Estimates for ideal, clean interfaces

Compound	Theory	Remark	Work of interfacial separation [J/m2]
cubic Pd16S7(110)/cubic SiC2N4(110)	surrogate r2SCAN+rVV10	this method failed a lab check: work of separation	0.54
P42/mnm MoO2(101) on P4/mmm MnAl(201)	surrogate r2SCAN+rVV10	-	2.43
Pm-3m TmIn3(100) on I4/mmm OsAl2(001)	surrogate r2SCAN+rVV10	this method failed a lab check: work of separation	2.56
Cmcm TaB(010) on R-3m RbHoO2(10-14)	surrogate r2SCAN+rVV10	this method failed a lab check: work of separation	1.89
orthorhombic CuSe2(010)/tetragonal Sn(100)	surrogate r2SCAN+rVV10	-	0.61
cubic Ni(111)/hexagonal NiAs(10-10)	surrogate r2SCAN+rVV10	-	2.84
tetragonal CoPt(101)/tetragonal CuGaS2(101)	surrogate r2SCAN+rVV10	this method failed a lab check: work of separation	1.52
tetragonal CoSn2(101)/cubic Co2FeGa(100)	surrogate r2SCAN+rVV10	-	2.68